compound	symmetry	case	method	remark	result
(150)-oriented Sr2LaSc7As4 surface	Cmmm	-	ML-DFT-r2SCAN	-	surface energy σ 0.85 J m-2
Ce6PaS12	R-3	-	ML-r2SCAN+rVV10	-	predicted VBM–CBM gap 0.00 eV
Cd3TeS2	Fdd2	In_Cd defect	ML-r2SCAN+rVV10 with HSE06 band edges	further charges may be stable	charge-state transition level (1+/0) referenced to the VBM 1.66 eV
NpMn2Fe2F14	P1	-	ML-r2SCAN+U and HSE06	-	high-frequency relative permittivity 2.53